Approximate values from a learned model (not calculations):

Compound	Symmetry	Theory	Direct optical absorption onset E_onset at 1 μm⁻¹ [eV]
trigonal EuMgBiH (europium magnesium bismuth hydride)	P3m1, no. 156	ML-r2SCAN+rVV10 shifted to the HSE06 gap	1.67